Predictions of a model fitted to DFT for materials that may not exist (not first-principles results).

When RhP2S7 (space group C2, #5) is calculated with ML-r2SCAN+rVV10, the frequency of the highest phonon mode is 624 cm-1.
When PtBa2O4 (space group Pbam, #55) is calculated with ML-r2SCAN, the frequency of the highest phonon mode is 592 cm-1.